# Neural-network predictions for real and hypothetical materials

compound  method  remark  electron barrier height [eV]
amorphous Si0.6P0.4O1.6N0.4 on GaN  ML-r²SCAN with hybrid band edges  a learned potential made the glass; this method failed a lab check  3.97
a-Dy₀.₈Si₀.₂O₁.₆/gallium nitride stack  ML-r²SCAN with hybrid band edges  a learned potential made the glass; this method failed a lab check; 4f levels left out  1.95
a-Al₀.₅Ta₀.₅O₁.₇₁N₀.₁₉/1L-MoTe₂ stack  ML-r²SCAN with hybrid band edges  a learned potential made the glass; this method failed a lab check  0.78
a-Al₀.₉Sc₀.₁O₀.₉₁N₀.₃₉/3C-SiC stack  ML-r²SCAN with hybrid band edges  a learned potential made the glass; this method failed a lab check  2.23
a-Si₀.₈Y₀.₂O₁.₉/4H-SiC stack  ML-r²SCAN with hybrid band edges  a learned potential made the glass; this method failed a lab check  2.42
a-Ti₀.₇Al₀.₃O₁.₈₅/4H-SiC stack  ML-r²SCAN with hybrid band edges  a learned potential made the glass; this method failed a lab check  -0.23
a-Ho₂Hf₂O₇/1L-MoTe₂ stack  ML-r²SCAN with hybrid band edges  a learned potential made the glass; this method failed a lab check; 4f levels left out  2.47
amorphous Y0.8Si0.2O1.6 on Si  ML-r²SCAN with hybrid band edges  a learned potential made the glass; this method failed a lab check  1.96
a-Ti₀.₈N₀.₂O₂.₁/gallium arsenide stack  ML-r²SCAN with hybrid band edges  a learned potential made the glass; this method failed a lab check  0.60
a-Si₀.₆Ti₀.₄O₂/indium antimonide stack  ML-r²SCAN with hybrid band edges  a learned potential made the glass; this method failed a lab check  2.83
amorphous Al0.5Hf0.5O1.27N0.32 on monolayer WSe2  ML-r²SCAN with hybrid band edges  a learned potential made the glass; this method failed a lab check  1.36
a-Ba₀.₈Zn₀.₂O/gallium nitride stack  ML-r²SCAN with hybrid band edges  a learned potential made the glass; this method failed a lab check  0.78
amorphous Y1O1.09N0.27 on GaAs  ML-r²SCAN with hybrid band edges  a learned potential made the glass; this method failed a lab check  1.31
a-Nb₀.₇Al₀.₃O₂.₂/InGaP₂ stack  ML-r²SCAN with hybrid band edges  a learned potential made the glass; this method failed a lab check  0.94
a-Mg₀.₉Hf₀.₁O₁.₁/1L-MoTe₂ stack  ML-r²SCAN with hybrid band edges  a learned potential made the glass; this method failed a lab check  2.50
a-Al₀.₈Ga₀.₂O₁.₅/gallium nitride stack  ML-r²SCAN with hybrid band edges  a learned potential made the glass; this method failed a lab check  1.98
a-Dy₀.₇Zr₀.₃S₁.₄₁N₀.₁₆/4H-SiC stack  ML-r²SCAN with hybrid band edges  a learned potential made the glass; this method failed a lab check; 4f levels left out  -0.13
a-Sn₀.₈Nb₀.₂O₂.₁/gallium nitride stack  ML-r²SCAN with hybrid band edges  a learned potential made the glass; this method failed a lab check  -0.56
a-B₀.₆Hf₀.₄O₁.₄₆N₀.₁₆/gallium nitride stack  ML-r²SCAN with hybrid band edges  a learned potential made the glass; this method failed a lab check  2.86
a-Al₀.₅Zr₀.₅O₁.₂₇N₀.₃₂/1L-WS₂ stack  ML-r²SCAN with hybrid band edges  a learned potential made the glass; this method failed a lab check  1.43
a-Zr₀.₇N₀.₃O₂.₁₅/4H-SiC stack  ML-r²SCAN with hybrid band edges  a learned potential made the glass; this method failed a lab check  0.23
a-In₀.₆Si₀.₄O₁.₄₆N₀.₁₆/3C-SiC stack  ML-r²SCAN with hybrid band edges  a learned potential made the glass; this method failed a lab check  -0.09
a-Zn₀.₆Ga₀.₄O₁.₂/3C-SiC stack  ML-r²SCAN with hybrid band edges  a learned potential made the glass; this method failed a lab check  -0.15
a-N₂O₃/gallium phosphide stack  ML-r²SCAN with hybrid band edges  a learned potential made the glass; this method failed a lab check  1.88